amorphous Ga0.9Al0.1O1.5 on GaN / ML-r²SCAN with hybrid band edges (remark: a learned potential made the glass; this method failed a lab check) / CBO (insulator relative to the semiconductor): 0.5 eV
amorphous Zn0.6Ho0.4O1.2 on monolayer WSe2 / ML-r²SCAN with hybrid band edges (remark: a learned potential made the glass; this method failed a lab check; 4f levels left out) / CBO (insulator relative to the semiconductor): 1.0 eV